Estimates for ideal, clean interfaces

According to ML-predicted r2SCAN+rVV10, a B6O(10-11) [R-3m]/CaGeN2(101) [I-42d] stack has a W_sep of 2.62 J/m2.

At the ML-predicted r2SCAN+rVV10 level, a Re(0001) [P63/mmc]/Ba2NF(10-14) [R-3m] stack (remark: this method failed a lab check: work of separation) shows a W_sep of 1.44 J/m2.